Approximate values from a learned model for real and hypothetical materials (not simulated directly):

When Sc-H glass (34 at.% H, balance Sc, 1.716 g/cc) is calculated with ML-r²SCAN+rVV10 (remark: a learned potential made the glass), the bond length (mean) is 2.612 angstrom.